Learned estimates of DFT results for real and hypothetical materials:

According to ML-r2SCAN meta-GGA, TaMn4Mg in F-43m has a shear modulus of 82 GPa. At the ML-r2SCAN meta-GGA level, a neutral Au vacancy in Au3Si in Pnma (Au-rich) shows a formation energy of 0.43 eV. At the ML-r2SCAN meta-GGA level, amorphous GeO2/HfO2-doped SnO2 (11 mol% GeO2 and 10 mol% HfO2) (remark: a learned potential made the glass) shows a static k value of 14.5. According to ML-r2SCAN+rVV10, a film of P63/mmc Dy(0001) on Fd-3m TiW(110) [bcc (110)], coincidence cell 4 (remark: this method failed a lab check) has a work of separation of 3.29 J/m². At the ML-r2SCAN meta-GGA level, Li3AuIn2 in P4/mmm shows a predicted band gap of 0.00 eV. At the ML-r2SCAN+U and HSE06 level, LiSSn2O6 in C2/c shows a clamped-ion dielectric permittivity ε(∞) of 3.75. At the ML-r2SCAN+D4 level, Tm2O5 in Cmcm shows a shear modulus of 57 GPa. At the ML-r2SCAN+rVV10 with HSE06 band edges level, monolayer arsenene on Co(0001) (remark: this method failed a lab check) shows an n-SBH of 0.74 eV. At the ML-r2SCAN+rVV10 level, CrSi4PS14 in C2/m (temperature: 300 K) shows a lattice thermal conductivity without isotope scattering of 3.5 W/mK. At the ML-r2SCAN+U level, Co15O28 in P-1 shows a valence-band hole effective mass of 7.6 mₑ. At the ML-r2SCAN meta-GGA level, a (001) slab of AlZrTaN4 in P4122 shows an IP of 4.88 eV. At the ML-r2SCAN meta-GGA level, Ti4MnInGe4Pd4 in P2 (remark: without LO-TO splitting) shows a highest optical phonon frequency at Γ of 271 cm-1.